Surrogate-model predictions

| Crystal | Method | Remark | Result |
|---|---|---|---|
| CuGaS$_2$(110) on top of HfO$_2$(010) (Pbca) | surrogate r²SCAN+rVV10 | - | work of separation (WoS) 1.31 J/m² |
| Fd-3m LaRu2(111) on P63/mmc Zn(10-10) | surrogate r²SCAN+rVV10 | - | work of separation (WoS) 2.61 J/m² |
| CaAg(010) on top of WN(10$\bar{1}$0) | surrogate r²SCAN+rVV10 | - | work of separation (WoS) 1.78 J/m² |
| Ag(001) on Pd2Si(0001) (Fe2P structure) | surrogate r²SCAN+rVV10 | this method has passed no lab check, and failed one on pairs that react | interfacial cleavage energy 2.32 J/m² |
| Imma Zn2SnO4(001) [spinel (100)] on P4/nmm TmOI(001) | surrogate r²SCAN+rVV10 | - | work of separation (WoS) 0.35 J/m² |
| BaO(100) on top of Ba$_2$SnO$_4$(001) | surrogate r²SCAN+rVV10 | - | work of separation (WoS) 0.46 J/m² |
| Pt$_3$Ge$_2$(001) on top of Cu$_2$GeTe$_3$(101) | surrogate r²SCAN+rVV10 | - | work of separation (WoS) 1.1 J/m² |
| Ag(001) on top of B-ended ScB$_2$(11$\bar{2}$1) | surrogate r²SCAN+rVV10 | this method has passed no lab check, and failed one on pairs that react | interfacial cleavage energy 2.22 J/m² |
| DyH$_2$(111) on top of K$_2$Pt(111) | surrogate r²SCAN+rVV10 | this method failed a lab check: work of separation | work of separation (WoS) 0.71 J/m² |
| Pm-3m ZrRh3(111) on Pm-3m HoRh(111) | surrogate r²SCAN+rVV10 | - | work of separation (WoS) 3.61 J/m² |
| In(110) on top of Cu(111) | surrogate r²SCAN+rVV10 | - | work of separation (WoS) 2.03 J/m² |
| Hf(10$\bar{1}$0) on top of CaF$_2$(111) | surrogate r²SCAN+rVV10 | this method failed a lab check: work of separation | work of separation (WoS) 1.04 J/m² |
| Co$_2$FeSi(100) on top of NaCl(100) | surrogate r²SCAN+rVV10 | this method failed a lab check: work of separation | work of separation (WoS) 1.01 J/m² |
| VH$_2$(110) on top of ThGe(100) | surrogate r²SCAN+rVV10 | - | work of separation (WoS) 2.48 J/m² |
| P-3m1 Pr2O3(0001) on Pm-3m TlBr(110) | surrogate r²SCAN+rVV10 | - | work of separation (WoS) 0.56 J/m² |
| P6/mmm YSi2(11-20) on P63/mmc PtSn(10-10) | surrogate r²SCAN+rVV10 | - | work of separation (WoS) 1.2 J/m² |